Surrogate-model predictions

Q: What does ML-estimated r2SCAN+rVV10 give for tetragonal Sr2Nb5O9(001) on a cubic CuI(100) substrate (remark: this method failed a lab check: work of separation)?
A: The work of separation is 0.96 J/m².